Surrogate-model predictions for real and hypothetical materials (not first-principles results).

According to ML-r2SCAN+rVV10, a-Ge$_{19}$Si$_{15}$Se$_{66}$ (remark: a learned potential made the glass) has a modulus of elasticity of 14.1 GPa.
According to ML-DFT-r2SCAN, Ta$_2$AlNi$_4$Pd (space group F$\bar{4}$3m) (remark: without LO-TO splitting) has a highest optical phonon frequency at Γ of 304 cm-1.
At the ML-DFT-r2SCAN level, a-Si$_{79}$N$_{13}$H$_8$ (2.244 g/cc) (remark: a learned potential made the glass) shows an ε$_s$ of 15.0.
At the ML-r2SCAN+rVV10 level, a-Si$_{62}$S$_{38}$ (remark: a learned potential made the glass) shows a density (d) of 2.32 g cm⁻³.
According to ML-r2SCAN+rVV10, W$_5$Si$_3$(101) with a ZrTe(10$\bar{1}$1) overlayer (remark: this method failed a lab check) has a W$_{sep}$ of 3.22 J/m2.
At the ML-r2SCAN+rVV10 level, C$_{12}$H$_6$N$_4$O$_2$Se$_2$ (space group P$\bar{1}$) shows an electron effective mass of 3.6 m₀.
According to ML-r2SCAN with HSE06 band edges, a HfC/α-Ga$_2$O$_3$(0001) Schottky junction (remark: this method failed a lab check) has an electron Schottky barrier of -0.09 eV.
According to ML-r2SCAN with HSE06's shift, a-In$_{24}$Ge$_5$S$_{71}$ (remark: a learned potential made the glass; this method failed a lab check) has an estimated optical band gap E$_g$ from the Tauc plot of 2.02 eV.
According to ML-DFT-r2SCAN, Tl solute in Ti at 800 K has a Gibbs free energy of grain boundary segregation of -0.33 eV.
According to ML-DFT-r2SCAN, V$_2$GaSn (space group P4/nmm) has an estimated energy band gap of 0.00 eV.
At the ML-HSE06 + spin-orbit coupling level, Al0.375Ga0.625Sb/InAs0.8125Sb0.1875 on InAs0.5625P0.4375(001) (remark: this method failed a lab check) shows a hole barrier from Al$_{0.375}$Ga$_{0.625}$Sb into InAs$_{0.8125}$Sb$_{0.1875}$ of 0.27 eV.
According to ML-DFT-r2SCAN, LaIrGeN (space group P4/nmm) has a Drude plasma frequency of 3.44 eV.
According to ML-HSE06 + spin-orbit coupling, Ga$_{0.75}$Al$_{0.25}$N/Al$_{0.875}$In$_{0.125}$N grown on GaN(10$\bar{1}$0) (remark: this method failed a lab check) has an electron barrier from Al$_{0.25}$Ga$_{0.75}$N into In$_{0.125}$Al$_{0.875}$N of 0.26 eV.
According to ML-r2SCAN+rVV10, Tb$_2$TeS$_2$ (space group P$\bar{3}$m1) has a formation energy from the elements of -2.20 eV/atom.
According to ML-DFT-r2SCAN, SbTi on amorphous HfO2 (remark: a learned potential made the glass) has a work of separation with slabs frozen at the interface geometry of 1.41 J/m2.
At the ML-DFT-r2SCAN level, Ba2Ir2Ga5 (space group P4/mmm) shows an estimated energy band gap of 0.00 eV.
According to an ML model of the study of a defect (r2SCAN+rVV10, against HSE06's band edges, with one trapped carrier's self-interaction removed), Y on Pt's site in Pt16Sn16S15 (space group P1) (remark: further charges may be stable) has an E$_{form}$ (mid-gap Fermi level, growth conditions favoring the defect) of 2.49 eV.
At the ML-DFT-r2SCAN level, gadolinium metaborate (GdB$_3$O$_6$) (space group R3) shows an estimated energy band gap of 4.24 eV.
According to ML-r2SCAN+rVV10 with HSE06 band edges, Pt(111) on top of rutile-structured TiO$_2$(101) has an electron Schottky barrier of 0.93 eV.
According to ML-DFT-r2SCAN, Sc6Ni15Si7 (space group R3m) has a Drude plasma frequency of 1.91 eV.
According to ML-r2SCAN with HSE06 band edges, a Pd$_3$B/c-BN(001) Schottky junction (remark: this method failed a lab check) has an electron Schottky barrier of 3.09 eV.
At the ML-DFT-r2SCAN level, MnNi$_{12}$Ge$_6$ (space group P4/mmm) shows an estimated energy band gap of 0.00 eV.
According to ML-DFT-r2SCAN, Fe$_{78}$Co$_{13}$P$_5$Y$_4$ amorphous alloy (remark: a learned potential made the glass) has a density (d) of 7.41 g cm⁻³.
According to ML-DFT-HSE06, CoGePO$_6$ (space group P4bm) has an estimated energy band gap of 2.93 eV.
According to ML-r2SCAN+rVV10, bilayer Zr5P2Te4 (remark: this method failed a lab check) has a work of separation W$_{sep}$ of 0.381 J/m2.
At the ML-r2SCAN with HSE06 band edges level, an O$_{\mathrm{P}}$ center in Cu$_4$SiP$_8$ (space group I4$_1$/a) (growth conditions giving the lowest defect formation energy) (remark: further charges may be stable) shows a formation energy for E$_F$ in the middle of the band gap of 2.53 eV.
At the ML-r2SCAN+rVV10 with HSE06 band edges level, the TaVO$_5$(010)/Sc$_2$GeO$_5$(20$\bar{1}$) [C2/c] heterointerface shows a hole barrier from TaVO$_5$ into Sc$_2$GeO$_5$ of -0.47 eV.
At the ML-DFT-HSE06 level, C$_4$H$_{16}$I$_4$P$_2$O$_2$Ba(111) (space group P2$_1$/c) (from the bulk band edges) shows an ionisation energy of 6.12 eV.
According to ML-DFT-r2SCAN, amorphous 40.4In$_2$O$_3$-26.9Al$_2$O$_3$-25B$_2$O$_3$-7.7HfO$_2$ (mol%) (remark: a learned potential made the glass) has an ε$_s$ of 11.0.
At the ML-DFT-r2SCAN level, Y$_3$ZrN$_4$(100) (space group Cmmm) shows a surface energy of 1.22 J/m2.
At the ML-DFT-r2SCAN level, Nb$_3$Ga$_3$Fe$_3$Ge$_7$ (space group C2/m) shows an estimated energy band gap of 0.00 eV.
At the ML-DFT-r2SCAN level, a neutral V$_{\mathrm{O}}$ center in monoclinic lithium metaborate (μ_O at the O-rich limit) shows an E$_{form}$ of 6.24 eV.